Estimated by a model fitted to DFT

compound  space group  case  method  result
wurtzite GaN  P63mc  Te replacing a N atom beside Mg in place of one Ga atom  estimated HSE06  binding energy (positive if they attract) (Mg_Ga(0) + Te_N(+2) → Mg_Ga–Te_N(+2)) 1.68 eV
monoclinic HfO2  -  Al_Hf-Te_O complex  ML-HSE06  binding energy at E_F = the conduction band's bottom 1.37 eV